{"compound": "amorphous As93La7 oxide", "method": "ML-r2SCAN", "remark": "a learned potential made the glass", "estimated band gap including tail states [eV]": 3.21}
{"compound": "amorphous Ge₂₉Si₁₃Sb₂₁S₃₇", "method": "ML-r2SCAN+D3", "remark": "a learned potential made the glass", "estimated electronic gap not counting tail states [eV]": 1.41}
{"compound": "amorphous As21Se43Te36", "method": "ML-HSE06", "remark": "a learned potential made the glass", "estimated electronic gap not counting tail states [eV]": 1.59}
{"compound": "amorphous S oxynitride with 36% N", "method": "ML-HSE06", "remark": "a learned potential made the glass", "estimated band gap including tail states [eV]": 3.94}
{"compound": "amorphous Ge₆Si₁₃Se₈₁", "method": "ML-r2SCAN+D3", "remark": "a learned potential made the glass", "estimated electronic gap not counting tail states [eV]": 1.84}
{"compound": "amorphous Si98Sr2 oxynitride with 13% N", "method": "ML-HSE06", "remark": "a learned potential made the glass", "estimated band gap including tail states [eV]": 4.97}
{"compound": "amorphous Si₀.₄₂Mg₀.₄₂La₀.₁₆O₁.₂₈₆N₀.₁₄₃", "method": "ML-HSE06", "remark": "a learned potential made the glass", "estimated band gap including tail states [eV]": 4.65}
{"compound": "amorphous Sc72La28 oxide", "method": "ML-HSE06", "remark": "a learned potential made the glass", "estimated band gap including tail states [eV]": 4.97}
{"compound": "amorphous Ge₃₈Si₂₀Se₄₂", "method": "ML-r2SCAN+D3", "remark": "a learned potential made the glass", "estimated electronic gap not counting tail states [eV]": 1.43}
{"compound": "amorphous Si31Ga7Se62", "method": "ML-HSE06", "remark": "a learned potential made the glass", "estimated electronic gap not counting tail states [eV]": 2.80}
{"compound": "amorphous Ge₅₅Si₈As₁₀Se₂₇", "method": "ML-HSE06", "remark": "a learned potential made the glass", "estimated electronic gap not counting tail states [eV]": 1.59}
{"compound": "amorphous Ge11Sb26S27Se36", "method": "ML-HSE06", "remark": "a learned potential made the glass", "estimated electronic gap not counting tail states [eV]": 2.34}
{"compound": "amorphous Ge₉Si₁₂S₇₉", "method": "ML-HSE06", "remark": "a learned potential made the glass", "estimated electronic gap not counting tail states [eV]": 3.32}
{"compound": "amorphous Si₆Sb₂₂Te₂₂Se₅₀", "method": "ML-HSE06", "remark": "a learned potential made the glass", "estimated electronic gap not counting tail states [eV]": 1.60}
{"compound": "amorphous Ge₁₇Si₉Te₇₄", "method": "ML-r2SCAN+D3", "remark": "a learned potential made the glass", "estimated electronic gap not counting tail states [eV]": 0.99}
{"compound": "amorphous Ga₂₉Ge₁₅Si₁₇Se₂₅S₁₄", "method": "ML-r2SCAN+D3", "remark": "a learned potential made the glass", "estimated electronic gap not counting tail states [eV]": 1.68}
{"compound": "amorphous Si₃₈As₁₂S₅₀", "method": "ML-HSE06", "remark": "a learned potential made the glass", "estimated electronic gap not counting tail states [eV]": 2.96}
{"compound": "amorphous Si₁₃As₂₂Te₁₄S₅₁", "method": "ML-r2SCAN+D3", "remark": "a learned potential made the glass", "estimated electronic gap not counting tail states [eV]": 1.83}
{"compound": "amorphous Ta40Si33Ce27 oxide", "method": "ML-HSE06", "remark": "a learned potential made the glass", "estimated band gap including tail states [eV]": 4.38}
{"compound": "amorphous Sb22Ge8Si8Se62", "method": "ML-HSE06", "remark": "a learned potential made the glass", "estimated electronic gap not counting tail states [eV]": 2.25}
{"compound": "amorphous 69.3SiO₂·28.1Al₂O₃·2.6Y₂O₃", "method": "ML-r2SCAN", "remark": "a learned potential made the glass", "estimated band gap including tail states [eV]": 4.59}
{"compound": "amorphous Ge₅₄Se₄₆", "method": "ML-r2SCAN+D3", "remark": "a learned potential made the glass", "estimated electronic gap not counting tail states [eV]": 1.38}
{"compound": "amorphous Ga26Ge16Sb4Se54", "method": "ML-HSE06", "remark": "a learned potential made the glass", "estimated electronic gap not counting tail states [eV]": 2.20}
{"compound": "amorphous 46Y₂O₃·54MgO", "method": "ML-HSE06", "remark": "a learned potential made the glass", "estimated band gap including tail states [eV]": 4.67}
{"compound": "amorphous Si₀.₈₂Ta₀.₁₈O₁.₃₂N₀.₅₁₃", "method": "ML-HSE06", "remark": "a learned potential made the glass", "estimated band gap including tail states [eV]": 3.41}
{"compound": "amorphous Ge₃₈Si₅Sb₂Te₃S₅₂", "method": "ML-HSE06", "remark": "a learned potential made the glass", "estimated electronic gap not counting tail states [eV]": 2.31}
{"compound": "amorphous Si56Al44 oxynitride with 7% N", "method": "ML-HSE06", "remark": "a learned potential made the glass", "estimated band gap including tail states [eV]": 5.02}
{"compound": "amorphous Si78Ta14Ti8 oxide", "method": "ML-HSE06", "remark": "a learned potential made the glass", "estimated band gap including tail states [eV]": 5.24}
{"compound": "amorphous Si48Y46In6 oxynitride with 30% N", "method": "ML-r2SCAN", "remark": "a learned potential made the glass", "estimated band gap including tail states [eV]": 3.32}
{"compound": "amorphous Y53Si26Sr21 oxide", "method": "ML-r2SCAN", "remark": "a learned potential made the glass", "estimated band gap including tail states [eV]": 4.20}
{"compound": "amorphous 61.2SiO₂·14.4La₂O₃·10.6Al₂O₃·13.7MgO", "method": "ML-r2SCAN", "remark": "a learned potential made the glass", "estimated band gap including tail states [eV]": 4.42}
{"compound": "amorphous Se76Sc15Ta9 oxide", "method": "ML-HSE06", "remark": "a learned potential made the glass", "estimated band gap including tail states [eV]": 4.41}